Output of a DFT surrogate for real and hypothetical materials (not calculations):

ML-r²SCAN with HSE06 band edges run on GeS2O6 (No. 14), point defect Ga_Ge (remark: further charges may be stable) finished: (-/0) defect level above the top of the valence band = 2.07 eV
ML-r²SCAN+rVV10 with HSE06 band edges run on Fm-3m K2Se(110) on Fd-3m C(100) finished: valence band offset of K2Se with respect to C = -0.32 eV
ML-r2SCAN run on AlNbNi2 (No. 194) finished: shear modulus = 94 GPa
ML-r²SCAN+rVV10 with HSE06 band edges run on TiN(001) on HfGeO4(001) (scheelite structure) finished: n-type Schottky barrier = 1.32 eV